# ML estimates (not calculations)

Calculations on Ba3CrSnF10 in P21/c with ML-r²SCAN+U yield a shear modulus of 18.9 GPa.

Calculations on orthorhombic Mg2SiO4 in Pbca with ML-r2SCAN meta-GGA yield an electronic permittivity of 2.78.

Calculations on P6_3/mmc V2AlC(0001) on Fm-3m LiBr(100) with ML-r²SCAN+rVV10 (remark: this method failed a lab check) yield a work of separation of 0.73 J/m².

With ML-r2SCAN meta-GGA, we obtain for largely disordered Au3Al on amorphous Al2O3 with 2 O/nm² between them (remark: a learned potential made the glass) a unrelaxed work of separation of 2.72 J/m².

With ML-r²SCAN+U, we obtain for YInF6 in R-3 an estimated band gap of 6.57 eV.

With ML-r²SCAN+rVV10, we obtain for Pnnm FeP2(101) on I-42d CuInTe2(001) (remark: this method failed a lab check) a work of separation of 1.52 J/m².

Calculations on TiNi3 on Si(001), with segregated Ge with ML-r2SCAN meta-GGA yield an interface energy of 0.61 J/m².

Calculations on MgIn2 in P2/m with ML-r2SCAN meta-GGA yield a bulk modulus of 45.7 GPa.